These calculated values have been blurred a little, so none is exact.

In the case of P substituting for Ge or Si at the interface between Si0.5Ge0.5 and the Ge(001) substrate (1.55·10¹⁴ at./cm²) (remark: the alloy is an ordered stand-in), the interface segregation energy E_seg with respect to bulk Ge from approximate r²SCAN is -0.23 eV.
For the pair binding energy for Hf_Zr^{0} + Va_Zr^{-4} ⇌ (Hf_Zr–Va_Zr)^{-4} (positive = bound) of Hf on Zr's site next to a vacancy of Zr in monoclinic ZrO2 (P21/c) (remark: Hf_Zr–v_Zr can rearrange into a lower defect; v_Zr can rearrange into a lower defect), approximate PBE0 yields -0.65 eV.
The entry for the cubic Sc2O3(100)/tetragonal Ca2ZnN2(001) heterojunction records the approximate r²SCAN+rVV10 with HSE06 band edges CBO (film relative to the substrate) as 0.14 eV.
Q: What is the approximate r²SCAN+rVV10 with HSE06 band edges VBO (film relative to the substrate) for the cubic CdSe(110)/orthorhombic Sr3GeO(100) heterojunction? A: about -1.52 eV.
With exchange and correlation described by approximate r²SCAN, the interface segregation energy E_seg with respect to bulk Si for O as an interstitial at the interface of Si0.75Ge0.25 on Si(001) (0.84×10¹⁴ per cm²) (remark: the alloy is an ordered stand-in; a nearly equal site gives another shift) is -0.09 eV.
With the approximate HSE06+SOC functional, the VBO (first layer relative to the second layer) for the Ge/SiGe (28.125% Ge) interface (substrate: Si0.15625Ge0.84375(001)) works out to about 0.77 eV.
Entry for SnS/CdI2 bilayer (remark: this method failed a lab check: barrier for holes): approximate r²SCAN+rVV10 with HSE06 band edges VBO (bottom layer relative to the top layer) = about -1.8 eV.
Applied to a Sr_Hf-Si_Hf pair in ordered Hf0.5Zr0.5O2 (Pc, no. 7, ordered alloy), approximate r²SCAN gives the metastable E(−2/−1) - E_VBM as 0.29 eV.
